Learned estimates of DFT results

formula, theory, remark, work of separation [J/m²]
Sr2CuO2Br2 homobilayer, ML-r²SCAN+rVV10, this method failed a lab check, 0.297
bilayer NaSnPO3F(OH), ML-r²SCAN+rVV10, this method failed a lab check, 0.565
CuCo2As2 homobilayer, ML-r²SCAN+rVV10, this method failed a lab check, 0.474
Hf5P2Te4 homobilayer, ML-r²SCAN+rVV10, this method failed a lab check, 0.379
(IO)2SeO4 homobilayer, ML-r²SCAN+rVV10, this method failed a lab check, 0.385
bilayer NbMnSe3, ML-r²SCAN+rVV10, this method failed a lab check, 0.345
Nb2GeS2 homobilayer, ML-r²SCAN+rVV10, this method failed a lab check, 0.405
CdInGaTe4 homobilayer, ML-r²SCAN+rVV10, this method failed a lab check, 0.265